# A fitted model's guesses for possibly hypothetical materials

formula	space group	theory	enthalpy of formation [eV per atom]
IrMoHf$_2$	R3m	ML-r2SCAN meta-GGA	-0.57
SFe$_3$B$_4$	Pm	ML-r2SCAN meta-GGA	-0.12
Ta$_4$TeSe$_4$S$_3$	P$\bar{3}$m1	ML-r2SCAN meta-GGA	-0.96
SnBe$_2$GeAs$_4$	I$\bar{4}$	ML-r2SCAN meta-GGA	-0.23
Y5InMg2	I4/mcm	ML-r2SCAN meta-GGA	-0.20
FeYSe3	Cmc21	ML-r2SCAN+rVV10	-1.20
Zr$_{10}$MgY$_2$N$_{14}$	Cc	ML-r2SCAN meta-GGA	-1.86
BiBS$_3$O$_{12}$	F$\bar{4}$3m	ML-B3LYP	-1.49